These calculated values have been blurred a little, so none is exact

Q: What does approximate DFT-HSE06 give for the complex formed by a substitutional niobium impurity at the hafnium site and the oxygen self-interstitial in monoclinic HfO2 (P2_1/c) (remark: the host may rearrange around Nb_Hf–O_i(-3))?
A: The Eb for Nb_Hf′ + O_i′′ ⇌ (Nb_Hf-O_i)′′′ (isolated defects minus complex) is 0.24 eV.